Machine-learning estimates, not calculations

## Fm-3m Ag(100) on Cmce Ta3I7(001)
ML-predicted r2SCAN+rVV10 results
remark: this method failed a lab check: work of separation
W$_{sep}$: 0.47 J m⁻²

## tetragonal K$_2$MgH$_4$(001)/tetragonal MgGeP$_2$(110)
ML-predicted r2SCAN+rVV10 results
W$_{sep}$: 0.49 J m⁻²

## hexagonal Ti$_3$Al(10-10)/tetragonal BaTe$_2$(100)
ML-predicted r2SCAN+rVV10 results
remark: this method failed a lab check: work of separation
W$_{sep}$: 2.07 J m⁻²

## tetragonal Cu$_2$CdGeTe$_4$(001)/tetragonal HfSiO$_4$(110)
ML-predicted r2SCAN+rVV10 results
W$_{sep}$: 0.33 J m⁻²

## cubic Fe(100)/orthorhombic ZrGe$_2$(021)
ML-predicted r2SCAN+rVV10 results
W$_{sep}$: 3.09 J m⁻²

## Ga(010) on GeO$_2$(100) (rutile type)
ML-predicted r2SCAN+rVV10 results
remark: this method failed a lab check: a work of adhesion's change between two substrates
W$_{sep}$: 1.06 J m⁻²

## cubic V(110)/orthorhombic CaSnO$_3$(001)
ML-predicted r2SCAN+rVV10 results
remark: this method failed a lab check: work of separation
W$_{sep}$: 4.5 J m⁻²

## Fm-3m Al(110) on P63/mmc Ti(10-11)
ML-predicted r2SCAN+rVV10 results
W$_{sep}$: 3.66 J m⁻²

## cubic V(100)/cubic Cu$_3$Au(100)
ML-predicted r2SCAN+rVV10 results
W$_{sep}$: 3.48 J m⁻²

## orthorhombic ThSe$_2$(101)/orthorhombic Sr$_2$GeSe$_4$(100)
ML-predicted r2SCAN+rVV10 results
W$_{sep}$: 0.45 J m⁻²

## orthorhombic Ag$_3$Sn(001)/hexagonal BaAgSb(10-12)
ML-predicted r2SCAN+rVV10 results
remark: this method failed a lab check: work of separation
W$_{sep}$: 1.18 J m⁻²

## Fm-3m NiSi2(110) on P-43m Cu3TaS4(110)
ML-predicted r2SCAN+rVV10 results
remark: this method failed a lab check: work of separation
W$_{sep}$: 1.03 J m⁻²

## P4/nmm SrTiN2(001) on I-42d CaGeN2(001)
ML-predicted r2SCAN+rVV10 results
W$_{sep}$: 1.78 J m⁻²

## TiAl(101) on ζ-Fe2N-structured V$_2$C(110)
ML-predicted r2SCAN+rVV10 results
remark: this method has passed no lab check, and failed one on pairs that react
W$_{sep}$: 4.02 J m⁻²

## Fm-3m K2O(111) on R3m KBrO3(11-20)
ML-predicted r2SCAN+rVV10 results
W$_{sep}$: 0.45 J m⁻²

## hexagonal Ru(0001)/hexagonal LiPd(0001)
ML-predicted r2SCAN+rVV10 results
W$_{sep}$: 3.81 J m⁻²